All values below are estimates from a machine-learned model of what the named method would give, not calculations or measurements. Some random noise has been added.

Note that the surrogate r²SCAN segregation energy (best interface site versus semiconductor bulk, negative values favour pile-up) for Cr at an interstitial site located at the SiGe(001)/TiPdGe (relaxed from COD 8102974) boundary (remark: an idealized interface) is -1.96 eV.
Surrogate HSE puts the pair binding energy for neutral pair from neutral constituents (energy released on pairing) for a pair made of titanium at a substitutional site and iron at a substitutional site in diamond-cubic germanium at 1.6 eV.
The interstitial trapping energy obtained with surrogate HSE for the SnV complex in silicon with an extra Al atom between lattice sites attached (remark: all defects neutral) is 4.6 eV.
For a system consisting of the La_{Ge}–S_{Ge} complex in Ge, the surrogate HSE pairing energy (neutral defects, positive if bound) is about 3.0 eV.
Turning to TaN-terminated TaN(10$\bar{1}$1) (tungsten carbide structure) coated with K(110), with an amount of Mn equivalent to 1.33 ML at the boundary (remark: this method has passed no lab check, and failed one on pairs that react), the surrogate r²SCAN+rVV10 relaxed separation work amounts to 1.1 J/m².
Based on surrogate HSE, the E_bind for neutral defects (isolated defects minus complex) for a nearest-neighbor Cd_Si–Cu_i pair in Si-I is estimated at 1.9 eV.
Within the surrogate HSE approximation, the binding energy of the complex (neutral defects, > 0 is attractive) for a substitutional Ru impurity at the B site next to Pd in an interstitial position in cubic BAs (F-43m, cubic) takes the value 1.7 eV.
System: the Ag_i defect added to the In2V cluster in elemental silicon-I; functional: surrogate HSE; sequential binding energy (energy with which the preformed neutral cluster holds one further neutral interstitial): 2.72 eV.
The binding energy (isolated defects minus complex) for neutral pair from neutral constituents that surrogate HSE assigns to a pair made of As incorporated on the F sublattice and Cd incorporated on the Ca sublattice in cubic CaF₂ is 1.2 eV.
The surrogate HSE number for the E_bind (energy released on pairing) for neutral pair from neutral constituents of a nearest-neighbor F_Si–Zn_Ge pair in zincblende Si0.5Ge0.5 (F-43m, cubic, alloy with ordered site occupancy) is 1.9 eV.
We consider H on Ge's site next to Mg on Ge's site in diamond-cubic Ge (Fd-3m), for which the surrogate HSE binding energy (positive if they attract) (between neutral defects) is 1.7 eV.
We consider As at a site normally held by Si at the interface that Si(111) forms with PtSn (remark: an idealized interface), for which the surrogate r²SCAN interfacial dopant segregation energy is -0.7 eV.
In the surrogate r²SCAN+rVV10 description of the Mo(110)/Ga$_2$O$_3$(100) (β-gallia structure) interface after the addition of 12.8 atoms/nm² of N (remark: this method failed a lab check: a work of adhesion's change between two substrates), the relaxed interfacial work of separation is about 0.8 J/m².
The surrogate r²SCAN+rVV10 result for the relaxed work of separation (cost per unit area of detaching the film, with the impurity on the more favourable face) of Sn(100) on Ti-terminated Ti$_2$GaC(0001) (211 MAX type) with N at a dose of 8.2e14 cm^-2 where the two meet (remark: this method has passed no lab check, and failed one on pairs that react) is 1.2 J/m².
Within the surrogate HSE approximation, the binding energy E_b (positive = bound) for neutral pair from neutral constituents for Te incorporated on the O sublattice next to the Mn interstitial in rutile GeO2 takes the value about -0.60 eV.
